interface of Ba$_{0.5}$Sr$_{0.5}$Hf$_{0.25}$Sn$_{0.75}$O$_{3}$ with Ba$_{0.5}$Pb$_{0.5}$Zr$_{0.75}$Ge$_{0.25}$O$_{3}$ grown on BaTi$_{0.5}$Ge$_{0.5}$O$_{3}$(001) by an ML model of a dielectric-dependent hybrid + spin-orbit coupling (remark: this method failed a lab check) => conduction band offset (Ba$_{0.5}$Pb$_{0.5}$Zr$_{0.75}$Ge$_{0.25}$O$_{3}$ relative to Ba$_{0.5}$Sr$_{0.5}$Hf$_{0.25}$Sn$_{0.75}$O$_{3}$) 0.25 eV
amorphous tungsten silicon oxynitride (Si/(W+Si) = 0.38, N/(N+O) = 0.46) by ML-r2SCAN with HSE06's shift (remark: a learned potential made the glass; this method failed a lab check) => predicted Tauc band gap 3.17 eV
N$_{12}$H$_{8}$B$_{2}$I$_{2}$ [No. 12] by ML-r2SCAN+rVV10 => electron effective mass m* 2.31 mₑ
bilayer Ni2SbTe2 by ML-r2SCAN+rVV10 (remark: this method failed a lab check) => work of separation 0.423 J/m²
Hg0.125Cd0.875Te/CdTe on Hg0.25Cd0.75Te(001) by ML-HSE06 + spin-orbit coupling (remark: this method failed a lab check) => conduction band offset (CdTe relative to Hg$_{0.125}$Cd$_{0.875}$Te) 0.17 eV
niobium, single scandium impurity atom by ML-r2SCAN meta-GGA => solution enthalpy referenced to the pure solute element 0.56 eV
Th4Sc5Bi3Sb3 [P63/mcm] by ML-r2SCAN+rVV10 => predicted E$_{g}$ 0.00 eV
Ba4La2YTiPd4 [C2] by ML-r2SCAN meta-GGA => modulus of rigidity 9.0 GPa
A15 tungsten, single tellurium impurity atom by ML-r2SCAN meta-GGA => solution enthalpy referenced to the pure solute element 3.04 eV
HfTaNb$_{5}$V [No. 13] by ML-r2SCAN meta-GGA => room-temperature resistivity 75 uOhm cm
interface of LaScO$_{3}$ with SrZr$_{x}$Hf$_{1-x}$O$_{3}$ (x = 0.75) grown on SrTiO$_{3}$(001) by an ML model of a dielectric-dependent hybrid + spin-orbit coupling (remark: this method failed a lab check) => conduction band offset (SrZr$_{0.75}$Hf$_{0.25}$O$_{3}$ relative to LaScO$_{3}$) -0.82 eV
Sr$_{3}$CaV$_{4}$O$_{12}$ [No. 2] by ML-r2SCAN+U => m$_{h}$ 3.7 mₑ
Cr$_{3}$Sn$_{3}$Ir$_{6}$O$_{23}$ [No. 65] by ML-r2SCAN+rVV10 => bulk elastic modulus 250 GPa
Mg$_{3}$GaSn$_{4}$Ge$_{2}$As$_{3}$ [No. 4] by ML-r2SCAN meta-GGA => direction-averaged phonon thermal conductivity of the isotopically pure crystal at room temperature from the Boltzmann transport equation with r2SCAN 4.3 W/(m K)
copper containing dissolved beryllium at 900 kelvin by ML-r2SCAN meta-GGA => ΔG$_{seg}$ at grain boundaries -0.39 eV
Rb6Ca5Cu6Au2O14 [P42/m] by ML-HSE06 hybrid DFT => high-frequency dielectric constant 3.61